Output of a DFT surrogate for real and hypothetical materials (not calculations):

[ML-r²SCAN+U] SrBiMn2Sn6 [#107]: λ_dip (reflectance) = 500 nm
[ML-DFT-r2SCAN] BaClF5 [#140]: predicted Eg^dir = 3.89 eV